Machine-learning estimates for real and hypothetical materials:

amorphous SnO₂-ZnO-Al₂O₃ (33.5 mol% ZnO and 11.7 mol% Al₂O₃, balance SnO₂) was studied in ML-r2SCAN+rVV10 (remark: a learned potential made the glass), where its average coordination number of the cations equals 5.18.

Within ML-DFT-r2SCAN, orthorhombic CrPtRuAu (space group No. 47) is found to have a lowest unscreened intraband plasma energy over electric-field directions of 4.48 eV.